Formula	Space group	Theory	Electron effective mass along c [m0]
Na2Sn(OH)6	R-3	ML-r2SCAN+rVV10	0.5
C24H20GeRb	P-3m1	ML-r2SCAN+rVV10	3
Ba2Zn2SbPF2	P4mm	ML-r²SCAN	2.4
Li7N2I	R3m	ML-r²SCAN	0.4
Mg3BCNCl2	Pnma	ML-r²SCAN	0.5
La2NiOsO6	P21/c	ML-r²SCAN	5
(Si2H10N2)Br2	C2/m	ML-r2SCAN+rVV10	0.6
Na2RbBiBr6	Pca21	ML-r2SCAN+rVV10	1.9
YLaO3	Pnma	ML-r2SCAN+U	4
K3Zn2MnF9	P4/mmm	ML-r2SCAN+U	0.5
PbU(PO4)2	P31m	ML-r²SCAN	23
Sr2Mg2As2O	I4/mmm	ML-r²SCAN	0.9
RbAl6InSb8	P63	ML-r2SCAN+rVV10	0.5
AgNbMoO6	Pnma	ML-r²SCAN	4
LuZn3P3	P6_3/mmc	ML-r²SCAN	1.2
Ti2Pd2InSn	I-42d	ML-r²SCAN	1.4
NaHf3InNi2F20	Cmmm	ML-r²SCAN	18
K2Sc2CoCuTe6	Cmcm	ML-r2SCAN+rVV10	2.1
AgSc2PaS6	R3	ML-r2SCAN+rVV10	9
Gd16ScAl15O47	P1	ML-r²SCAN	16
Rb12Sb12TeAu4	Pmmn	ML-r²SCAN	0.7
SrCoF4	I4/mcm	ML-r2SCAN+U	2.1
Ge2TeF6	P4/mnc	ML-r2SCAN+rVV10	0.7
KB3S5	C2	ML-r²SCAN	1.1
Na2HgI4	I-42m	ML-r2SCAN+rVV10	0.6
Sr2InSbTe5	Pnma	ML-r2SCAN+rVV10	0.4
Cu2Be13Te14	P222_1	ML-r2SCAN+rVV10	0.8
Mg2In2S5	P-3m1	ML-r2SCAN+rVV10	0.28
Ta2Ba2Se7	Imm2	ML-r2SCAN+rVV10	1.5
Tm2In4S2IBr8	P1	ML-r2SCAN+rVV10	1.4
SrLaAuTe3	Cmcm	ML-r2SCAN+rVV10	1.3
SnTc2O9	Cmc2_1	ML-r2SCAN+U+rVV10	4